- amorphous Ce52La48 oxynitride with 26% N: ML-r2SCAN+rVV10 (remark: a learned potential made the glass) formation energy -2.73 eV/atom
- amorphous SnZnOx (Sn:Zn = 76:24): ML-r2SCAN+rVV10 (remark: a learned potential made the glass) formation energy -1.71 eV/atom